Estimates, from a fitted model

For each compound: ML-estimated band gap [eV]; ML-estimated mean atomic volume [Å³]; ML-estimated rigidity [GPa]; ML-estimated modulus of compression [GPa]; ML-estimated Vickers hardness [GPa]
Ba$_{0.85}$In$_{0.15}$ZnBe$_{2}$B$_{2}$O$_{6}$F$_{2}$ is 5.83 10.66 47 93 6.5
BeAl$_{2}$S$_{4}$ is 4.25 16.74 52 94 4.82
MgZnGeSe4 is 2.27 24.7 21 40.7 3.10
K$_{2}$Zn(SeO$_{3}$)$_{2}$ is 5.06 15.70 20 38.2 2.08
K$_{0.5}$Cs$_{1.5}$TiCu$_{2}$S$_{4}$ is 2.16 24.0 20 33.8 2.67
CuFe$_{0.9}$Sr$_{0.1}$O$_{2}$ is 1.31 11.56 45 142 5.6
NaPb$_{2}$Br$_{5}$ is 3.44 30.1 8 18.0 0.338
TbYNi$_{4}$P$_{6}$O$_{22}$ is 4.73 11.46 61 108 8.4
Sc0.4Lu0.6F3 is 9.16 16.58 40 69 3.22
MnFe1.8Ca0.2O4 is 1.64 10.96 59 157 7.9
K$_{10}$Tl$_{3}$Ga$_{2}$Fe$_{3}$Se$_{14}$ is 1.43 30.0 10 21.9 1.33
Lu2Se3 is 2.41 27.0 29 55 2.87
Ta$_{2}$Cu$_{6}$O$_{9}$ is 1.86 11.85 34 115 4.99
Mn$_{2}$Gd$_{2}$O$_{7}$ is 1.97 11.33 100 203 13.1
Tl$_{5.94}$Rb$_{0.06}$SI$_{4}$ is 1.99 36.9 6.4 15.5 0.298
SnS$_{0.35}$Se$_{0.65}$ is 0.93 25.9 21 35.0 0.64
Gd$_{0.98}$Eu$_{0.01}$Tb$_{0.01}$B$_{0.05}$Al$_{0.95}$O$_{3}$ is 7.02 10.48 120 200 11.9
Al$_{0.27}$Ga$_{0.73}$As is 1.76 22.6 45 75 6.4
SiSbSe$_{3}$ is 1.18 26.5 15 33.3 1.44
Sn$_{2}$Sb$_{2}$Te$_{2}$Se$_{3}$ (R$\bar{3}$m, rhombohedral) is 0.61 29.0 19 40.3 0.76
Na9Tm3Ta6Mo2O28 is 2.90 12.47 58 117 7.1
Tm1.6In0.4S3 is 2.33 23.0 31 77 3.62
CsTaCu$_{2}$Se$_{4}$ is 2.21 27.7 12 22.7 1.88
Nd4IrSe6S2 is 1.04 23.9 34 77 3.00
HfB$_{2}$O$_{3}$F$_{2}$ is 5.75 10.81 54 81 8.7
CaFe4Cu3O12 is 0.22 9.62 90 199 10.4
CsIn$_{2}$Te$_{3}$Br (Fm$\bar{3}$m, cubic) is 1.86 39.3 8 13.6 1.06
Fe$_{2.67}$Sc$_{0.33}$O$_{4}$ is 1.59 10.51 63 181 8.2
P$_{0.15}$Zr$_{1.71}$AgS$_{4}$ is 1.75 21.3 22 76 3.15
RbLiCdSe$_{2}$ is 2.34 26.8 16 29.0 1.19
BaV$_{2}$Sb$_{2}$O$_{11}$ (R$\bar{3}$m, rhombohedral) is 2.39 14.73 35 58 5.3
Ge$_{0.8}$Ca$_{0.2}$S is 1.67 21.8 24 40.8 1.82